Estimates for ideal, clean interfaces

TaAs₂(101̄) deposited on KErTe₂(101̄1)
functional: ML-predicted r2SCAN+rVV10
remark: this method failed a lab check: work of separation
ideal work of separation: 0.4 J m⁻²

TiGe₂(010) deposited on NbGa₃(101)
functional: ML-predicted r2SCAN+rVV10
ideal work of separation: 2.6 J m⁻²

P63/mmc PtSb(10-11) on R-3c Ni3C(01-12)
functional: ML-predicted r2SCAN+rVV10
ideal work of separation: 3.1 J m⁻²

cubic HfO₂(110) deposited on Lu₂WO₆(101)
functional: ML-predicted r2SCAN+rVV10
ideal work of separation: 2.5 J m⁻²

LaAlO₃(112̄0) (rhombohedral perovskite type) with an Ag(001) overlayer
functional: ML-predicted r2SCAN+rVV10
remark: this method failed a lab check: a work of adhesion's change between two substrates
ideal work of separation: 0.8 J m⁻²

Hf₅Al₃N(0001) deposited on Ti₂GaN(0001)
functional: ML-predicted r2SCAN+rVV10
ideal work of separation: 4.4 J m⁻²

Fm-3m Rb2Se(111) on Pca21 Bi2MoO6(120)
functional: ML-predicted r2SCAN+rVV10
ideal work of separation: 0.7 J m⁻²

LaRh₂(110) deposited on Nb(110)
functional: ML-predicted r2SCAN+rVV10
ideal work of separation: 4.1 J m⁻²

hexagonal YSi₂(101̄0) deposited on Ti(101̄0)
functional: ML-predicted r2SCAN+rVV10
ideal work of separation: 3.5 J m⁻²

Rh₂S₃(100) deposited on Cu₃TaTe₄(100)
functional: ML-predicted r2SCAN+rVV10
ideal work of separation: 0.9 J m⁻²

HfS₂(0001) deposited on Ba₃P₂O₈(0001)
functional: ML-predicted r2SCAN+rVV10
ideal work of separation: 0.3 J m⁻²

Pm-3m Fe4N(111) on P4/mmm MnPt(110)
functional: ML-predicted r2SCAN+rVV10
ideal work of separation: 3.9 J m⁻²

Pmmn Cu3Al(100) on P3121 Se(10-10)
functional: ML-predicted r2SCAN+rVV10
remark: this method failed a lab check: work of separation
ideal work of separation: 1.3 J m⁻²

CuAu₃(100) deposited on CuInSe₂(101)
functional: ML-predicted r2SCAN+rVV10
remark: this method failed a lab check: work of separation
ideal work of separation: 1.4 J m⁻²

ZrGe(110) deposited on Pd(100)
functional: ML-predicted r2SCAN+rVV10
ideal work of separation: 4 J m⁻²

TiSi₂(001) (Cmcm) deposited on Co₂FeAl(111)
functional: ML-predicted r2SCAN+rVV10
ideal work of separation: 4.3 J m⁻²

Na₂S₅(011) deposited on Ar(110)
functional: ML-predicted r2SCAN+rVV10
ideal work of separation: 0.1 J m⁻²

P63/mmc La(0001) on P-6m2 TaN(10-10)
functional: ML-predicted r2SCAN+rVV10
ideal work of separation: 2.7 J m⁻²

Cmcm Pd3Te2(010) on Pm-3m LuMg(110)
functional: ML-predicted r2SCAN+rVV10
ideal work of separation: 2.8 J m⁻²

Bi₃Se₄(0001) deposited on HoHg(111)
functional: ML-predicted r2SCAN+rVV10
ideal work of separation: 2.7 J m⁻²

Re(0001) deposited on CuAl(101̄)
functional: ML-predicted r2SCAN+rVV10
ideal work of separation: 3.8 J m⁻²

HoRh(110) deposited on TcP₃(100)
functional: ML-predicted r2SCAN+rVV10
remark: this method failed a lab check: work of separation
ideal work of separation: 2.8 J m⁻²

LiRhO₂(0001) deposited on ilmenite-type CaSnO₃(011̄2)
functional: ML-predicted r2SCAN+rVV10
ideal work of separation: 1.2 J m⁻²

HoRh(110) deposited on K₂PtS₂(011)
functional: ML-predicted r2SCAN+rVV10
remark: this method failed a lab check: work of separation
ideal work of separation: 1 J m⁻²

NdTe(100) deposited on HfB₂(101̄1)
functional: ML-predicted r2SCAN+rVV10
ideal work of separation: 1.9 J m⁻²

PdHg(111) deposited on Cs(100)
functional: ML-predicted r2SCAN+rVV10
ideal work of separation: 1.3 J m⁻²

WC(101̄0) deposited on FeB(001)
functional: ML-predicted r2SCAN+rVV10
ideal work of separation: 4.3 J m⁻²

Pm-3m ScPd3(110) on Cmcm ScSi(010)
functional: ML-predicted r2SCAN+rVV10
ideal work of separation: 3.9 J m⁻²

hexagonal Co(0001) deposited on V₆Si₅(110)
functional: ML-predicted r2SCAN+rVV10
ideal work of separation: 4.7 J m⁻²

Bi₂GeO₅(100) deposited on t-HfO₂(100)
functional: ML-predicted r2SCAN+rVV10
ideal work of separation: 1.9 J m⁻²

Pm-3m YMg(110) on P42/mnm RuO2(110)
functional: ML-predicted r2SCAN+rVV10
ideal work of separation: 5.8 J m⁻²

WSi₂(001) deposited on Ni₃N(0001)
functional: ML-predicted r2SCAN+rVV10
ideal work of separation: 5 J m⁻²